Estimated by a model fitted to DFT

Formula	Space group	System	Functional	Result
monoclinic HfO<sub>2</sub>	-	Fe substitutional on Hf next to a Nb substitutional on Hf	estimated DFT-HSE06	binding energy of the complex (neutral defects, isolated defects minus complex) 2.94 eV
4H-CSi	-	B substitutional on C next to Be at an interstitial site	estimated DFT-HSE06	binding energy of the complex (B<sub>C</sub>′ + Be<sub>i</sub><sup>••</sup> → (B<sub>C</sub>-Be<sub>i</sub>)<sup>•</sup>, isolated defects minus complex) 2.05 eV
HfO<sub>4</sub>Zr	No. 7	W substitutional on Zr next to an Y substitutional on Hf, ordered alloy	surrogate DFT-HSE06	binding energy of the complex (Fermi level in the middle of the gap, isolated defects minus complex) 0.49 eV
alpha-Al<sub>2</sub>O<sub>3</sub>	No. 167	Hf substitutional on Al next to vanadium at an interstitial site	estimated DFT-HSE06	binding energy of the complex (neutral defects, isolated defects minus complex) 1.81 eV